MgTi3O4N2 (P1) by ML-DFT-r2SCAN => CBM effective mass 1.82 m_0
Ca3Pd4(100) slab (Cmcm) by ML-DFT-r2SCAN => fluorine adsorption energy calculated with the r²SCAN functional -2.63 eV